Estimates, from a fitted model

compound | ML-estimated relative permittivity
LiTi2BiO6 | 78
TeI6 | 8.3
FeTb2S4 | 15.2
FeC5BrO5 | 3.93
Sc2CuO4 | 15.0
YSiO3 | 9.9
Ba1.92Sr0.08HoNbCe0.018O6.036 | 39.9
CaMo0.05W0.95O4 | 10.6
LiAlV2O7 | 10.1
YInSe3 | 13.6
Ti(SO3)2 | 17.7
KBiMoWO8 | 25.0
NaAl(WO4)2 | 10.5
Rb1.6Cs0.4SiAs2 | 9.9
PbTi0.84Hf0.16O3 | 121
Ca2SrWO6 | 18.8
SrZn4O5 | 10.7
K4CrV2S10 | 8.8
TbMnNO | 21.0
Mg4ZnAg3F13 | 7.3
BaEuGdNiO5 | 21.2
NiZnAs2O7 | 8.5
tetragonal KTa0.2Nb0.8O3 [P4mm] | 308
YNb2AgO7 | 25.0